Surrogate-model predictions

Within estimated r2SCAN+rVV10, P6422 TaSi2(10-10) on P4/mcc NbTe4(100) is found to have a work of separation of 1.5 J/m².
a film of Pm3̄m YAg(110) on R3̄ ZnPtF₆(011̄2) was studied in estimated r2SCAN+rVV10 (remark: this method failed a lab check: work of separation), where its work of separation equals 5.6 J/m².